# ML estimates for known or invented materials

Q: What does ML-PBEsol give for the (001) surface of Hf9ScN7 in Pmma?
A: The specific surface energy is 1.84 J m-2.

Q: What does ML-r2SCAN give for HfTi/amorphous SiO2 (remark: a learned potential made the glass; this method failed a lab check)?
A: The effective work function is 3.70 eV.